Machine-learning estimates (not simulated directly).

CuMg₂InS₄ (space group I4̄2m), neutral vacant magnesium site, at the Mg-rich extreme | ML-r2SCAN+rVV10 | E_f: 4.74 eV
Zr2Rh (space group I4/mmm), neutral Rh vacancy, Rh-rich | ML-r²SCAN | E_f: 2.34 eV